Surrogate-model predictions

{"compound": "Fm-3m ZrN(100) on P63/mmc Ti2InN(0001)", "method": "estimated r2SCAN+rVV10", "ideal work of separation [J/m²]": 2.62}
{"compound": "P6322 Ni3N(0001) on P41212 TeO2(100)", "method": "estimated r2SCAN+rVV10", "remark": "this method failed a lab check: work of separation", "ideal work of separation [J/m²]": 1.41}
{"compound": "R-3m Bi4Se3(0001) on P6/mmm BaAg5(0001)", "method": "estimated r2SCAN+rVV10", "ideal work of separation [J/m²]": 1.06}
{"compound": "V(100)/Te2SO7(010) stack", "method": "estimated r2SCAN+rVV10", "remark": "this method failed a lab check: work of separation", "ideal work of separation [J/m²]": 1.25}
{"compound": "Immm K2PtS2(001) on P21/c TaON(100)", "method": "estimated r2SCAN+rVV10", "ideal work of separation [J/m²]": 0.57}
{"compound": "K(100)/HfSe3(001) stack", "method": "estimated r2SCAN+rVV10", "remark": "this method failed a lab check: work of separation", "ideal work of separation [J/m²]": 1.24}
{"compound": "Ag(111)/BaAgSb(0001) stack", "method": "estimated r2SCAN+rVV10", "remark": "this method failed a lab check: work of separation", "ideal work of separation [J/m²]": 0.68}
{"compound": "YSe(100)/PbS(100) stack", "method": "estimated r2SCAN+rVV10", "remark": "this method failed a lab check: work of separation", "ideal work of separation [J/m²]": 1.14}